Estimated by a model fitted to DFT

1. Si, gold-zinc pair (Au$_{\mathrm{Si}}$–Zn$_{\mathrm{Si}}$): ML-estimated HSE06 (remark: shallow levels aren't counted) transition level ε(-1/-2) measured from the VBM 1.11 eV
2. β-Si$_{3}$N$_{4}$, carbon-zirconium pair (C$_{\mathrm{N}}$–Zr$_{\mathrm{Si}}$): estimated HSE06 (remark: shallow levels aren't counted) transition level ε(-1/-2) measured from the VBM 5.24 eV
3. α-Al$_{2}$O$_{3}$ (R$\bar{3}$c, No. 167), barium-iron pair (Ba$_{\mathrm{Al}}$–Fe$_{\mathrm{Al}}$): surrogate HSE06 (remark: shallow levels aren't counted) transition level ε(0/-1) measured from the VBM 2 eV
4. hexagonal La$_{2}$O$_{3}$ (P$\bar{3}$m1, No. 164), carbon-lithium pair (C$_{\mathrm{La}}$–Li$_{\mathrm{i}}$): ML-predicted HSE06 (remark: shallow levels aren't counted) transition level ε(-4/-5) measured from the VBM 5.14 eV